Approximate values from a learned model for known or invented materials (not first-principles results)

Al4Fe3SiRu [P4/m]
functional: ML-r²SCAN
interband ε2 (2 eV): 20.1

F2Cu9Zn3 [C222]
functional: ML-r²SCAN
interband ε2 (2 eV): 10.6

Li3PtAl [R3m]
functional: ML-r²SCAN
interband ε2 (2 eV): 4.98

CaPt6Zn4 [P-6m2]
functional: ML-r²SCAN
interband ε2 (2 eV): 20.6

SrMgRuIn3 [Pmma]
functional: ML-r²SCAN
interband ε2 (2 eV): 21.3

Y3Pd4Sn2 [C2/m]
functional: ML-r²SCAN
interband ε2 (2 eV): 12.5

Ti4AlSiN2 [P-6m2]
functional: ML-r²SCAN
interband ε2 (2 eV): 18.5

Fe13Si2Mo2 [Pmn2_1]
functional: ML-r²SCAN
interband ε2 (2 eV): 27.7

Er2RuGe2 [C2/m]
functional: ML-r²SCAN
interband ε2 (2 eV): 15.5

SrCo2GeP [I4mm]
functional: ML-r²SCAN
interband ε2 (2 eV): 12.5

Pd3Pt7Sb4 [C2/m]
functional: ML-r²SCAN
interband ε2 (2 eV): 21.7

LaZr6NbAl18Se4 [Fddd]
functional: ML-r²SCAN
interband ε2 (2 eV): 22.6

CrIn2Fe3Ir12 [C2/m]
functional: ML-r²SCAN
interband ε2 (2 eV): 38.7

SiSnIr7Rh7 [Cmme]
functional: ML-r²SCAN
interband ε2 (2 eV): 34.2

Sc3Pd5Cu [P6_3/mcm]
functional: ML-r²SCAN
interband ε2 (2 eV): 11.5

Ba2RhCuSn4 [Amm2]
functional: ML-r²SCAN
interband ε2 (2 eV): 11.3

Ga3Rh2B2N3 [I4/mmm]
functional: ML-r²SCAN
interband ε2 (2 eV): 7.7

LaTiN2 [R3m]
functional: ML-r2SCAN+rVV10
interband ε2 (2 eV): 5.34

ScNiAs [Pnma]
functional: ML-r²SCAN
interband ε2 (2 eV): 20.4

VCu5Al4 [P4/mmm]
functional: ML-r²SCAN
interband ε2 (2 eV): 27.8

PdTiSb6 [R-3]
functional: ML-r2SCAN+rVV10
interband ε2 (2 eV): 31.3

GaSb4S8 [F-43m]
functional: ML-r²SCAN
interband ε2 (2 eV): 3.58

Ti2SeN [R-3m]
functional: ML-r²SCAN
interband ε2 (2 eV): 15.6

La2PdAuZn4 [Amm2]
functional: ML-r²SCAN
interband ε2 (2 eV): 22.2